Surrogate-model predictions

amorphous Ba$_{0.87}$Ta$_{0.13}$O$_{1.195}$ was studied in ML-r²SCAN (remark: a learned potential made the glass), where its zero-frequency dielectric constant equals 17.1.
Pt$_{6}$Cu$_{5}$As (space group C2/m, monoclinic) was studied in ML-PBEsol, where its G equals 64 GPa.
Within ML-r2SCAN with HSE06's shift, amorphous Ta43Zr37Zn20 oxide (remark: a learned potential made the glass; this method failed a lab check) is found to have an estimated E$_{Tauc}$ of 4.82 eV.
Within ML-r2SCAN with HSE06 band edges, a Ge antisite on the Ba site in BaGeWO$_{6}$ (space group P-31c, trigonal) (remark: further charges may be stable) is found to have an E(+/0) - E$_{VBM}$ of 2.07 eV.
a film of Cd$_{3}$Zr on a-SiO$_{2}$ was studied in ML-r²SCAN (remark: a learned potential made the glass; this method failed a lab check), where its effective work function of the metal on the dielectric equals 3.69 eV.
The neutral N vacancy in Li$_{5}$LaHfInN$_{5}$ (space group Immm, orthorhombic) (N-rich) was studied in ML-r²SCAN, where its energy of formation equals 2.60 eV.
amorphous Si$_{0.95}$Y$_{0.05}$O$_{1.975}$ was studied in an ML model of a learned potential, where its ρ$_{mass}$ equals 2.30 g/cc.
crystalline HgCd on amorphous HfSiO4 was studied in ML-r²SCAN (remark: a learned potential made the glass; this method failed a lab check), where its effective work function of the metal on the dielectric equals 4.29 eV.
amorphous Ga60As40 oxide was studied in ML-r2SCAN+rVV10 (remark: a learned potential made the glass), where its mass density ρ$_{m}$ equals 4.64 g/cc.
The (100) facet of Zn$_{2}$BeTe$_{3}$ (space group Cmc2$_{1}$, orthorhombic) was studied in ML-RPBE, where its adsorption energy of atomic sulfur at the GGA-RPBE level equals 0.61 eV.
Cd$_{2}$HgS$_{3}$ (space group Cc, monoclinic) (at 300 kelvin) was studied in ML-r2SCAN+rVV10, where its κ$_{L}$ (isotopically pure) equals 0.94 W/(m K).
Within ML-r2SCAN+rVV10, a film of InSe(0001) (P6$_{3}$/mmc) on cubic SrTiO$_{3}$(100) (remark: this method failed a lab check) is found to have a work of separation per unit area of 0.36 J/m².